Estimates for ideal, clean interfaces

1. Ag(111) on a CoSi(110) substrate: surrogate r2SCAN+rVV10 (remark: this method has passed no lab check, and failed one on pairs that react) work of separation 2.07 J/m²
2. film of hexagonal TaB2(10-12) on hexagonal NiSb(0001): surrogate r2SCAN+rVV10 work of separation 3.76 J/m²